Surrogate-model predictions (not calculations)

Compound	Space group	Theory	max. energy harvesting FoM [GPa]
Ba2MgSbAs	Cmc2_1, #36	ML-r²SCAN+rVV10 and r²SCAN	2.5